# Output of a DFT surrogate (not simulated directly)

ML-DFT-HSE06 run on (201) monoclinic Sc8RuV7O32 surface (C2, #5), from the bulk band edges finished: ionization energy = 8.2 eV